MoTe2 (R3m), Te vacancy, in the growth that favours it most by ML-r²SCAN+rVV10 with HSE06 band edges (remark: further charges may be stable) -> ΔHf (EF = E_VBM + Eg/2) 2.45 eV
Pt3Ge (Pm-3m), neutral Pt vacancy, Pt-rich by ML-r²SCAN -> ΔEf 0.37 eV
Cu3Al(001) contact on Sc2Si2O7(110) by ML-r²SCAN+rVV10 with HSE06 band edges (remark: this method failed a lab check) -> n-type barrier height 1.62 eV
Rb2ZrB2O6 (R-3m, #166) by ML-HSE06 -> predicted bandgap 5.23 eV
Ta (Im-3m), dilute Al solute by ML-r²SCAN -> enthalpy of dissolution of the solute from its elemental form -0.41 eV
La2Pd2O5(110) covered by RbF(100) by ML-r²SCAN+rVV10 (remark: this method failed a lab check) -> work per unit area to separate the interface into two free surfaces 0.76 J/m^2
InSr3P3 (Pnma, #62), (001) surface by ML-r²SCAN+rVV10 -> γ_surf 0.70 J/m^2
Sn impurity in Cu at T = 400 K by ML-r²SCAN -> Gibbs free energy of grain boundary segregation -0.63 eV